Machine-learning estimates, not calculations

trigonal Ta2C (0001) on monoclinic LaTaO4 (100) by estimated r2SCAN+rVV10 (remark: this method failed a lab check: work of separation) -> ideal work of separation (W_sep) 1.59 J/m2
tetragonal Hf3Te2 (001) on hexagonal PtSn (10-10) by estimated r2SCAN+rVV10 -> ideal work of separation (W_sep) 0.48 J/m2
rhombohedral LaAlO3 (10-14) on cubic ZnTe (110) by estimated r2SCAN+rVV10 -> ideal work of separation (W_sep) 0.77 J/m2
Cmcm ScSi(001) on Fm-3m Pb(110) by estimated r2SCAN+rVV10 -> ideal work of separation (W_sep) 1.38 J/m2
Pm-3n Nb3Ge(100) on Fm-3m KBr(100) by estimated r2SCAN+rVV10 (remark: this method failed a lab check: work of separation) -> ideal work of separation (W_sep) 0.57 J/m2
hexagonal Tm (0001) on hexagonal Ti (0001) by estimated r2SCAN+rVV10 -> ideal work of separation (W_sep) 3.22 J/m2
Ta (110)/MoB (110) by estimated r2SCAN+rVV10 (remark: this method has passed no lab check, and failed one on pairs that react) -> separation work 4.69 J/m2
Cmcm LaRh(001) on Fm-3m Ag(110) by estimated r2SCAN+rVV10 -> ideal work of separation (W_sep) 2.05 J/m2
Cmcm HfSi2(010) on Pnma Sr2Si(001) by estimated r2SCAN+rVV10 (remark: this method failed a lab check: work of separation) -> ideal work of separation (W_sep) 1.63 J/m2
cubic RuAl (110) on cubic PbS (100) by estimated r2SCAN+rVV10 (remark: this method failed a lab check: work of separation) -> ideal work of separation (W_sep) 1.8 J/m2
cubic Ge (111) on hexagonal BaAgP (0001) by estimated r2SCAN+rVV10 -> ideal work of separation (W_sep) 0.9 J/m2
tetragonal ZrH2 (101) on MgCu2-type YNi2 (110) by estimated r2SCAN+rVV10 -> ideal work of separation (W_sep) 2.72 J/m2
orthorhombic YGe (001) on tetragonal AgGaSe2 (110) by estimated r2SCAN+rVV10 (remark: this method failed a lab check: work of separation) -> ideal work of separation (W_sep) 1.58 J/m2
cubic YPd3 (100) on hexagonal BN (0001) by estimated r2SCAN+rVV10 (remark: this method failed a lab check: work of separation) -> ideal work of separation (W_sep) 0.66 J/m2
CuAu-type NbIr (110) on t-HfO2 (100) by estimated r2SCAN+rVV10 (remark: this method failed a lab check: work of separation) -> ideal work of separation (W_sep) 2.32 J/m2
Ni(111) on W2C(101) (ζ-Fe2N structure) by estimated r2SCAN+rVV10 (remark: this method has passed no lab check, and failed one on pairs that react) -> separation work 4.28 J/m2
MgCu2-type ScNi2 (111) on cubic CoGa (111) by estimated r2SCAN+rVV10 -> ideal work of separation (W_sep) 3.96 J/m2
hexagonal NbN (10-11) on rhombohedral NaInS2 (10-11) by estimated r2SCAN+rVV10 (remark: this method failed a lab check: work of separation) -> ideal work of separation (W_sep) 1.91 J/m2
orthorhombic PtGe2 (110) on orthorhombic MoO3 (100) by estimated r2SCAN+rVV10 (remark: this method failed a lab check: work of separation) -> ideal work of separation (W_sep) 0.58 J/m2
TiSi2 (021) (Cmcm) on cubic LuPd (100) by estimated r2SCAN+rVV10 -> ideal work of separation (W_sep) 3.22 J/m2
CuAu-type NbIr (101) on orthorhombic Nb2B3 (010) by estimated r2SCAN+rVV10 -> ideal work of separation (W_sep) 4.29 J/m2
face-centered cubic Pd (100) on cubic MgAl2O4 (100) by estimated r2SCAN+rVV10 (remark: this method failed a lab check: work of separation) -> ideal work of separation (W_sep) 1.47 J/m2
cubic perovskite KTaO3 (100) on tetragonal PbTiO3 (100) by estimated r2SCAN+rVV10 -> ideal work of separation (W_sep) 1.19 J/m2
α-Ti3AlC2 (0001) on monoclinic As2Te3 (100) by estimated r2SCAN+rVV10 (remark: this method failed a lab check: work of separation) -> ideal work of separation (W_sep) 3.16 J/m2
Cmcm ZrGe2(010) on I4/m Nb5Te4(110) by estimated r2SCAN+rVV10 -> ideal work of separation (W_sep) 1.49 J/m2
hexagonal MoC (10-10) on β-BaCu4S3 (010) by estimated r2SCAN+rVV10 (remark: this method failed a lab check: work of separation) -> ideal work of separation (W_sep) 0.81 J/m2
cubic Co2MnSi (110) on cubic antiperovskite Na3OCl (110) by estimated r2SCAN+rVV10 (remark: this method failed a lab check: work of separation) -> ideal work of separation (W_sep) 0.68 J/m2
orthorhombic Ta5B6 (010) on cubic Ag2MoO4 (110) by estimated r2SCAN+rVV10 (remark: this method failed a lab check: work of separation) -> ideal work of separation (W_sep) 2.37 J/m2
P4/nmm ZrS(001) on Fm-3m Co2MnSn(100) by estimated r2SCAN+rVV10 -> ideal work of separation (W_sep) 2.36 J/m2
tetragonal V3B2 (100) on tetragonal Zr2Ni (101) by estimated r2SCAN+rVV10 -> ideal work of separation (W_sep) 4.64 J/m2
hexagonal Zr5Al3C (10-10) on cubic ZnSe (100) by estimated r2SCAN+rVV10 (remark: this method failed a lab check: work of separation) -> ideal work of separation (W_sep) 1.91 J/m2
Cmcm La3TaO7(110) on P-3m1 CaZn2P2(0001) by estimated r2SCAN+rVV10 -> ideal work of separation (W_sep) 1.39 J/m2